The standard ML-estimated relative permittivity of H2Ba4CCl6O4 (P21/m) is 8.3.